Estimates for ideal, clean interfaces

At the ML-r2SCAN+rVV10 level, Im-3m Nb(111) on I-42d CuGaS2(103) (remark: this method failed a lab check: work of separation) shows an interfacial work of separation of 3.2 J/m2.
At the ML-r2SCAN+rVV10 level, ThGe(100) (Fm-3m) grown on Cr5B3(001) (I4/mcm) shows an interfacial work of separation of 3.6 J/m2.
According to ML-r2SCAN+rVV10, Ba3SiO5(001) (I4/mcm) grown on GeAsSe(001) (Pnna) has an interfacial work of separation of 0.4 J/m2.
According to ML-r2SCAN+rVV10, Fe(110) on GaPO4(01−12) (remark: this method failed a lab check: a work of adhesion's change between two substrates) has an interfacial work of separation of 1.7 J/m2.
At the ML-r2SCAN+rVV10 level, CrI3(0001) (R-3) grown on CaMg2N2(0001) (P-3m1) shows an interfacial work of separation of 0.4 J/m2.
At the ML-r2SCAN+rVV10 level, Li(100) (Im-3m) grown on Fe2B(001) (I4/mcm) shows an interfacial work of separation of 2.9 J/m2.
According to ML-r2SCAN+rVV10, Ba2ZnN2(110) (I4/mmm) grown on Zn2SnO4(001) (Imma) [spinel (100)] has an interfacial work of separation of 2.2 J/m2.
At the ML-r2SCAN+rVV10 level, Fm-3m Rb2S(110) on F-43m ZnS(110) shows an interfacial work of separation of 0.7 J/m2.
At the ML-r2SCAN+rVV10 level, Fm-3m Pt(111) on P-62m Pd2Si(11-21) shows an interfacial work of separation of 3.9 J/m2.
According to ML-r2SCAN+rVV10, I4/mmm NbGa3(112) on P21/m ZrSe3(001) (remark: this method failed a lab check: work of separation) has an interfacial work of separation of 0.8 J/m2.
At the ML-r2SCAN+rVV10 level, P6/mmm NdGa2(0001) on Fm-3m Rh(111) shows an interfacial work of separation of 4.2 J/m2.
According to ML-r2SCAN+rVV10, Ir(111) (Fm-3m) grown on IrO2(100) (P42/mnm) has an interfacial work of separation of 2.6 J/m2.
According to ML-r2SCAN+rVV10, Au(100) (Fm-3m) grown on ThNi2(10-11) (P6/mmm) has an interfacial work of separation of 3 J/m2.
According to ML-r2SCAN+rVV10, LaRu2(110) (Fd-3m) grown on ZrMo2(110) (Fd-3m) has an interfacial work of separation of 5.4 J/m2.
According to ML-r2SCAN+rVV10, Ge(111) (Fd-3m) grown on BaAl2O4(0001) (P6322) has an interfacial work of separation of 1 J/m2.
At the ML-r2SCAN+rVV10 level, Cu(100) (Fm-3m) grown on NbRuSb(100) (F-43m) (remark: this method failed a lab check: work of separation) shows an interfacial work of separation of 2.5 J/m2.
At the ML-r2SCAN+rVV10 level, TiRu(111) (Pm-3m) grown on TiAl(101) (P4/mmm) shows an interfacial work of separation of 4.3 J/m2.
At the ML-r2SCAN+rVV10 level, Ni(111) on Mo-terminated Mo3Si(001) (remark: this method has passed no lab check, and failed one on pairs that react) shows an interfacial work of separation of 3.9 J/m2.
According to ML-r2SCAN+rVV10, Pd3Sn(100) (Pm-3m) grown on LiO(10-12) (P63/mmc) (remark: this method failed a lab check: work of separation) has an interfacial work of separation of 1.5 J/m2.
According to ML-r2SCAN+rVV10, P-6m2 ZrTe(10-10) on Fm-3m LiCl(100) (remark: this method failed a lab check: work of separation) has an interfacial work of separation of 0.2 J/m2.
According to ML-r2SCAN+rVV10, WC(10-10) (P-6m2) grown on NbRu(110) (P4/mmm) has an interfacial work of separation of 5.4 J/m2.
At the ML-r2SCAN+rVV10 level, Fm-3m ThN(111) on Immm Nb3B4(001) shows an interfacial work of separation of 3.4 J/m2.
According to ML-r2SCAN+rVV10, WTe2(001) (Pmn21) grown on MgGeN2(100) (Pna21) (remark: this method failed a lab check: work of separation) has an interfacial work of separation of 0.5 J/m2.
At the ML-r2SCAN+rVV10 level, NdTe(100) (Fm-3m) grown on TiAlN2(001) (P4/mmm) [rock salt (100)] shows an interfacial work of separation of 1.1 J/m2.
According to ML-r2SCAN+rVV10, Ru2Si(001) (Pnma) grown on ZrSi(010) (Cmcm) has an interfacial work of separation of 3.7 J/m2.
According to ML-r2SCAN+rVV10, Pm-3m KMgH3(100) on F-43m GaP(100) has an interfacial work of separation of 1 J/m2.
According to ML-r2SCAN+rVV10, P63/mmc Ti3SiC2(0001) on Fm-3m TiN(100) has an interfacial work of separation of 3 J/m2.
According to ML-r2SCAN+rVV10, P63/mmc Ti2AlC(0001) on Pnnm RuAs2(001) (remark: this method failed a lab check: work of separation) has an interfacial work of separation of 4.5 J/m2.
According to ML-r2SCAN+rVV10, Ir(001) on Ta2B(101) (CuAl2 structure) (remark: this method has passed no lab check, and failed one on pairs that react) has an interfacial work of separation of 6.2 J/m2.
According to ML-r2SCAN+rVV10, SnO2(110) (P42/mnm) grown on Lu2Si2O7(010) (C2/m) has an interfacial work of separation of 1.2 J/m2.
According to ML-r2SCAN+rVV10, Ag(111) on ZrC(110) (remark: this method has passed no lab check, and failed one on pairs that react) has an interfacial work of separation of 2.6 J/m2.
At the ML-r2SCAN+rVV10 level, P63/mmc Nb2AlC(0001) on I41/amd CaCrO4(110) (remark: this method failed a lab check: work of separation) shows an interfacial work of separation of 3 J/m2.